The numbers that follow are not calculations or measurements: all are machine-learned estimates of what the specified method would give. Some random noise has been added.

Estimated relaxed work of separation (cost per unit area of detaching the film, with the impurity on the more favourable face) for Au(001) on CuAl2-type Ni2B(112) with H at an areal density of 5.9 nm^-2 between them (remark: not checked against measurements) (ML-predicted r2SCAN): 1.65 J/m².
Entry for the CuAu(101)/Ti-ended TiB2(0001) (aluminium diboride structure) boundary decorated with an amount of O equivalent to 3/4 ML (remark: this method has passed no lab check, and failed one on pairs that react): ML-predicted r2SCAN+rVV10 relaxed work of separation (impurity left on the energetically preferred surface) = 0.8 J/m2.
As for a defect pair in C with substitutional Pd on the C site next to the Zn-on-C substitution, the pair stabilization energy (energy saved by combining two neutral defects into a neutral complex) with ML-predicted HSE06 comes out at about 3.0 eV.
For the neutral binding energy (referenced to the two isolated neutral defects, positive if pairing is favoured) for the nearest-neighbour configuration of Al substituting for B and the Co-on-B substitution in zinc-blende BAs, the ML-predicted HSE06 value is about 0.4 eV.
Applied to Sb at a site normally held by O directly beside S at a site normally held by O in SnO2 (P42/mnm), ML-predicted HSE06 gives the binding energy (energy released when two neutral defects form a neutral pair) as about -0.07 eV.
Turning to a pair of adjacent defects in cuprite Cu2O comprising the S interstitial and the Zr-on-Cu substitution, the ML-predicted HSE06 pair binding energy (neutral charge states, negative if unbound) amounts to about 3.4 eV.
This section concerns Zn substituting for Ge at the boundary between Ge(110) and a film of Li (remark: an idealized interface), whose segregation energy (final minus initial energy as the dopant leaves the semiconductor interior for the best interface site) in ML-predicted r2SCAN is -1.1 eV.
Note on the O interstitial at the interface of BeAu on Si(001) (remark: an idealized interface): interface segregation energy (referenced to the dopant inside the semiconductor, negative if the best interface site attracts it) with ML-predicted r2SCAN is about -0.9 eV.
For the As_O substitutional defect directly beside B at an interstitial site in Y2O3, the ML-predicted HSE06 neutral-state binding energy is 4.0 eV.
Here the segregation energy per atom (most stable interface position minus a position inside the semiconductor) for a single Pt interstitial in the interfacial region of Sr5Ge3/Si(110) (remark: an idealized interface) is given by ML-predicted r2SCAN as about -2.56 eV.
The ML-predicted HSE06 complex binding energy (sum of the two neutral formation energies minus that of the neutral pair) for Au substituting for Si adjacent to Sc substituting for Si in silicon is about 1.6 eV.
